# Approximate values from a learned model for real and hypothetical materials (not calculations)

- TiO<sub>2</sub>(101) (I4<sub>1</sub>/amd)/V<sub>2</sub>Se<sub>9</sub>(110) interface: ML-r2SCAN+rVV10 (remark: this method failed a lab check) work of interfacial separation 0.40 J m⁻²
- NdCd(100)/CoPt(001) interface: ML-r2SCAN+rVV10 (remark: this method failed a lab check) work of interfacial separation 4.17 J m⁻²